Estimates from a network trained on simulations for known or invented materials

[ML-r2SCAN+rVV10] Rb₃GePTe₇ (space group P1̄, #2): elastic stiffness constant C11 = 23 GPa
[ML-r2SCAN+rVV10] La₆Mg₂ON (space group Fm3̄m, #225): elastic stiffness constant C11 = 108 GPa
[ML-r2SCAN+rVV10] La3Au2Ti (space group Immm): elastic stiffness constant C11 = 85 GPa
[ML-r2SCAN] WSiNi4 (space group P4/mmm): elastic stiffness constant C11 = 389 GPa
[ML-r2SCAN] Sr₂Pt₂Au (space group Immm, #71): elastic stiffness constant C11 = 143 GPa
[ML-r2SCAN] CaY₂SnC (space group P4/mmm, #123): elastic stiffness constant C11 = 173 GPa
[ML-r2SCAN] Pb₂FeGaO₆ (space group Fm3̄m, #225): elastic stiffness constant C11 = 273 GPa
[ML-r2SCAN] CaLa₂HfP₄ (space group P2/m, #10): elastic stiffness constant C11 = 146 GPa
[ML-r2SCAN] Sr4YLu3Ga8Si8 (space group I-42m): elastic stiffness constant C11 = 124 GPa
[ML-r2SCAN+rVV10] NbSbS₄ (space group C2/m, #12): elastic stiffness constant C11 = 36 GPa
[ML-r2SCAN] Zr₂Ti (space group Pnma, #62): elastic stiffness constant C11 = 146 GPa
[ML-r2SCAN] Sr₂N₂Se (space group I4₁/amd, #141): elastic stiffness constant C11 = 96 GPa
[ML-r2SCAN] ZrZnSi (space group Pnma, #62): elastic stiffness constant C11 = 239 GPa
[ML-r2SCAN+rVV10] KCaAs (space group P4/nmm, #129): elastic stiffness constant C11 = 50 GPa
[ML-r2SCAN] SrRhMg2 (space group Cmcm): elastic stiffness constant C11 = 75 GPa
[ML-r2SCAN] Ga₄Al₃ (space group I4/mmm, #139): elastic stiffness constant C11 = 93 GPa